Machine-learning estimates, not calculations

Formula  Space group  System  Theory  Remark  Result
θ-Al2O3  -  1NN complex of Na substituting for Al with Zn substituting for Al  estimated HSE06  -  reaction energy gain for Na_Al(-1) + Zn_Al(-1) → Na_Al–Zn_Al(-2) -0.08 eV
HfO2  -  interstitial As atom with charge 0, polar orthorhombic  surrogate r2SCAN  -  long-range migration barrier 0.97 eV
β-Ga2O3  -  1NN complex of interstitial Ga with substitutional P on the O site  surrogate HSE06  -  energy gain upon P_O(+5) + Ga_i(+3) → P_O–Ga_i(+8) -2.88 eV
hafnon, HfSiO4  -  mobile interstitial Ga carrying total charge -1  ML-estimated HSE06  -  migration barrier 0.63 eV
3C-SiC  -  B_C-Cl_Si complex  ML-HSE06  shallow levels aren't counted  energy of the +1/0 transition above the valence band top 1.71 eV
wurtzite GaN  -  Hf_Ga-Y_Ga complex  ML-predicted HSE06  -  association energy for Hf_Ga(+1) + Y_Ga(0) → Hf_Ga–Y_Ga(+1) 0.07 eV
zinc-blende ZnS  -  Y replacing a Zn atom beside a Nb_Zn substitution  ML-estimated HSE06  -  binding energy (positive if they attract) (Nb_Zn(-1) + Y_Zn(+1) → Nb_Zn–Y_Zn(0)) 0.66 eV
zinc-blende InP  -  Fe on In's site next to P on In's site  ML-predicted HSE06  shallow levels aren't counted  location of ε(0/-1) above the valence band edge 1.32 eV
diamond cubic Si  Fd-3m  interstitial F paired with a single Ag atom replacing Si at nearest-neighbour distance  ML-estimated HSE06  -  binding energy for all-neutral constituents 1.47 eV